Machine-learning estimates for real and hypothetical materials (not first-principles results)

We ran ML-r2SCAN on Zn₃PdNi (space group P2₁/m) and found that its estimated band gap is 0.00 eV.